Surrogate-model predictions

Task: estimate the ML-r²SCAN+rVV10 result for Sr2Nb5O9(001) [P4/mmm] deposited on LaZn(110) [Pm-3m].
Answer: work of separation 1.9 J/m²

Task: estimate the ML-r²SCAN+rVV10 result for Hf2Ge(112) [I4/mcm] deposited on ScPt(111) [Pm-3m].
Answer: work of separation 3.2 J/m²

Task: estimate the ML-r²SCAN+rVV10 result for SrMg2Sb2(0001) [P-3m1] deposited on hafnium disulfide (0001) [P-3m1].
Answer: work of separation 0.4 J/m²

Q: What does ML-r²SCAN+rVV10 give for scandium fluoride (110) [Pm-3m] deposited on titanium nickel tin (110) [F-43m]?
A: The work of separation is 1.1 J/m².

Task: estimate the ML-r²SCAN+rVV10 result for hafnium(0001) [P63/mmc] deposited on lanthanum tristannide (110) [Pm-3m].
Answer: work of separation 2.7 J/m²

Q: What does ML-r²SCAN+rVV10 give for LiZn(110) [Fd-3m] deposited on yttrium fluoride (010) [Pnma] (remark: this method failed a lab check: work of separation)?
A: The work of separation is 0.7 J/m².

Task: estimate the ML-r²SCAN+rVV10 result for Nb2B3(111) [Cmcm] deposited on zinc(0001) [P63/mmc].
Answer: work of separation 2.3 J/m²

Task: estimate the ML-r²SCAN+rVV10 result for BaNbO3(100) [Pm-3m] deposited on yttrium disilicide (10-11) [P6/mmm].
Answer: work of separation 1.2 J/m²